* CrAcO4 (I4_1/amd), O interstitial (O_i): ML-r²SCAN with HSE06 band edges (remark: further charges may be stable) (0/+1) donor level above the valence band 0.45 eV
* tilasite (CaMgAsO4F), Mo-on-As substitution (Mo_As): ML-r²SCAN with HSE06 band edges (remark: further charges may be stable) (0/+1) donor level above the valence band 4.55 eV
* Bi2Se2Te (Pnma), Br-on-Se substitution (Br_Se): ML-r²SCAN+rVV10 with HSE06 band edges (remark: further charges may be stable) (0/+1) donor level above the valence band 1.18 eV
* ordered GeTe0.5S0.5 (Pm), I-on-Te substitution (I_Te): ML-HSE06 (remark: further charges may be stable) (0/+1) donor level above the valence band 0.30 eV
* BeCd4S5 (I-4), In-on-Cd substitution (In_Cd): ML-DD-RSH-CAM (remark: further charges may be stable) (0/+1) donor level above the valence band 3.12 eV
* LiScPb (F-43m), Er on Pb's site: ML-r²SCAN+rVV10 with HSE06 band edges (remark: further charges may be stable; 4f levels left out) (0/+1) donor level above the valence band 0.08 eV
* NaTeF5 (Pnma), F vacancy: ML-r²SCAN with HSE06 band edges (remark: further charges may be stable) (0/+1) donor level above the valence band 3.68 eV
* CsGaCr2O8 (C2/m), O vacancy: ML-r²SCAN with HSE06 band edges (remark: further charges may be stable) (0/+1) donor level above the valence band 3.45 eV
* Ga2Te3 (Cc), Ge-on-Ga substitution (Ge_Ga): ML-DD-RSH-CAM (remark: further charges may be stable) (0/+1) donor level above the valence band 0.82 eV
* ordered InAs0.5P0.5 (P-4m2), O-on-P substitution (O_P): ML-DD-RSH-CAM (remark: further charges may be stable) (0/+1) donor level above the valence band 0.88 eV
* Sr7HfSc6O18 (R-3), O vacancy defect (Vac_O): ML-DD-RSH-CAM (remark: further charges may be stable) (0/+1) donor level above the valence band 5.09 eV
* GeS2 (I-42d), F on S's site: ML-HSE06 (remark: further charges may be stable) (0/+1) donor level above the valence band 1.84 eV
* Y6TeO12 (R-3), interstitial O: ML-DD-RSH-CAM (remark: further charges may be stable) (0/+1) donor level above the valence band 1.83 eV
* SrSiO3 (P-1), F-on-O substitution (F_O): ML-r²SCAN with HSE06 band edges (remark: further charges may be stable) (0/+1) donor level above the valence band 4.92 eV
* CuBe4Zn3P5 (Imm2), V on Be's site: ML-DD-RSH-CAM (remark: further charges may be stable) (0/+1) donor level above the valence band 0.32 eV
* Cu3Er2KSe5 (Cmcm), La-on-Er substitution (La_Er): ML-r²SCAN with HSE06 band edges (remark: further charges may be stable; 4f levels left out) (0/+1) donor level above the valence band 0.01 eV